Surrogate-model predictions

crystal, theory, remark, work of separation [J/m²]
YH2(111) on a Cu3AsS4(010) substrate, estimated r2SCAN+rVV10, this method failed a lab check: work of separation, 2.44